Estimated by a model fitted to DFT

When the Ta3N5(001)/MgAl2Se4(0001) interface is calculated with estimated r²SCAN+rVV10, the interfacial work of separation is 0.4 J m-2.

When P4/mmm MnGa(001) on P63/mmc Al5C3N(0001) is calculated with estimated r²SCAN+rVV10 (remark: this method failed a lab check: work of separation), the interfacial work of separation is 2 J m-2.

When Fm-3m PrH2(110) on P-62m TaN(10-11) is calculated with estimated r²SCAN+rVV10, the interfacial work of separation is 2.1 J m-2.

When the ZrS2(0001)/rhombohedral Ga2O3(0001) interface is calculated with estimated r²SCAN+rVV10, the interfacial work of separation is 0.4 J m-2.

When I4/mcm CoSn2(101) on P63/mmc MnBi(10-10) is calculated with estimated r²SCAN+rVV10, the interfacial work of separation is 1.3 J m-2.

We ran estimated r²SCAN+rVV10 on the Y2BiO2(001)/SrMg(100) interface and found that its interfacial work of separation is 1.9 J m-2.

When the YAg(100)/BaS3(001) interface is calculated with estimated r²SCAN+rVV10 (remark: this method failed a lab check: work of separation), the interfacial work of separation is 4 J m-2.

When the LaB6(111)/Ti2AlN(0001) interface is calculated with estimated r²SCAN+rVV10, the interfacial work of separation is 4 J m-2.

When Sb(0001) deposited on GeO2(101) (rutile structure) is calculated with estimated r²SCAN+rVV10 (remark: this method failed a lab check: a work of adhesion's change between two substrates), the interfacial work of separation is 0.4 J m-2.

When Pm-3m SrHg(110) on Cmcm BaPd(010) is calculated with estimated r²SCAN+rVV10, the interfacial work of separation is 0.8 J m-2.

We ran estimated r²SCAN+rVV10 on the WSi2(101)/Zn2V2O7(111) interface (remark: this method failed a lab check: work of separation) and found that its interfacial work of separation is 1.8 J m-2.

We ran estimated r²SCAN+rVV10 on Cu(001) on NbSi2(11−21) (C40 structure) (remark: this method has passed no lab check, and failed one on pairs that react) and found that its interfacial work of separation is 3.2 J m-2.